crystal	space group	functional	Young's modulus [GPa]
CrPb₃	P4/mmm	ML-r2SCAN+rVV10	41.9